Crystal	Method	Remark	Static dielectric constant
amorphous lanthanum silicon aluminum oxide (Si/(La+Si+Al) = 0.26, Al/(La+Si+Al) = 0.25)	ML-r²SCAN	a learned potential made the glass	15